Crystal; Space group; System; Functional; Remark; Result
CsAu2F7; C2/c; S on F's site, in the growth that favours it most; ML-r2SCAN with HSE06 band edges; further charges may be stable; formation energy for EF in the middle of the band gap 4.78 eV
HgCl2; Fm-3m; (331) surface, from the bulk band edges; ML-r²SCAN; -; VBM depth below vacuum 7.58 eV
cubic InAs (110)/rhombohedral Pt3Te4 (0001) stack; -; -; ML-r2SCAN+rVV10; this method failed a lab check; work of separation per unit area 0.42 J/m²
orthorhombic CaB2O4 (001)/trigonal SiO2 (10-11) heterojunction, lattice match 2; -; -; ML-r2SCAN+rVV10 with HSE06 band edges; -; band offset VBM(CaB2O4) − VBM(SiO2) 1.18 eV